Learned estimates of DFT results for known or invented materials:

Crystal, Space group, Functional, Interband ε2 (1.5 eV)
Ca5Ga3Sn10Ru2, C2/c, ML-r2SCAN, 30
Pd₆ZnZr₅, Immm, ML-r2SCAN, 19
Fe₂Mg₂Zr, I4/mmm, ML-r2SCAN, 25
Rh₃Sm₇, P6₃mc, ML-r2SCAN, 26
FRh₂Zn₂, I4/mmm, ML-r2SCAN, 19
CoPtSe₄, C2/m, ML-r²SCAN+rVV10, 21
Au₄Co, I4/mmm, ML-r2SCAN, 22
AgAl₄La₂Pd₃, P-4m2, ML-r2SCAN, 17
Au₄Ca₃In₇, C2/m, ML-r2SCAN, 32
Ca₂Ir₃MnSi₄, P-4m2, ML-r2SCAN, 25
C₃MnTa₂W₂, P4/mmm, ML-r2SCAN, 29
B₄ThTi, Pbam, ML-r2SCAN, 20